## Ho2MnZn21Pt5 (space group I4122)
ML-DFT-r2SCAN results
Fermi velocity vF (rms): 4.37 ×10⁵ m/s